Estimates, from a fitted model

Columns: ML-estimated melting point [K]; ML-estimated modulus of compression [GPa]; ML-estimated formation enthalpy [eV/atom]; ML-estimated atomic volume [Å³]; ML-estimated room-temperature thermal conductivity [W m⁻¹ K⁻¹]
CsSnGaF6 = 781 25.4 -2.8 16.93 1.01
Ba0.22Sr0.78F2 = 1599 66 -4.2 16.95 3.52
BeLu2O4 = 2303 149 -3.6 12.22 4.75
CLu = 2609 139 -0.58 14.94 19.2
PdMnF = 1385 104 -1.5 13.76 22.3
Hf2O7Sr3 = 2655 145 -3.6 14.50 2.78
H4OS = 314 12.2 -0.63 11.22 2.05
Bi2Cd3Ga6S13Se2 = 1205 43.1 -0.76 23.5 0.84
CdCl4Cs2I6Pt3 = 735 15.7 -0.9 34.5 0.440
Gd2NiO4 = 2153 149 -3.0 12.44 2.97
CrNi5 = 1569 196 0.00 11.11 36.9
As3Cs3In2 = 982 18.7 -0.53 36.6 1.08
CaPbSe3 = 1090 42.8 -1.0 27.3 0.82
CsScF4 (I41/a) = 1061 34.6 -3.9 18.04 1.74
Hg5Pd6 = 1109 124 -0.25 17.14 89
BaGa2Se6Si = 1228 39.5 -1.1 26.1 0.65
Cl11PbRb5Te = 739 14.5 -1.6 32.4 0.341
Br5K3Mn = 766 15.6 -1.8 33.0 0.94
Cl4Li6O2 = 839 37.0 -2.0 14.50 3.32
Cl6Li3Nd (Fm-3m) = 817 30.3 -2.3 21.4 0.96
CINSe = 432 11.7 0.41 25.3 1.77
Ga2Nd3 = 1297 53 -0.57 27.5 2.32
Cu12O13Ta4 = 1378 98 -1.5 12.52 1.55
GaS2 = 1109 30.2 -0.74 22.4 4.11